Estimated by a model fitted to DFT

[ML-predicted r2SCAN+rVV10] Pm-3m LaB6(111)/Pmn2_1 AgCu2PS4(110) interface (remark: this method failed a lab check: work of separation): W_sep = 0.89 J/m^2
[ML-predicted r2SCAN+rVV10] Pnna GeAsSe(001) on R-3m CdCN2(01-12): W_sep = 0.3 J/m^2